compound, space group, theory, sunlight absorbed by an opaque piece [%]
barium silver arsenide (Ba₂Ag₇As), #115, ML-r²SCAN, 41.0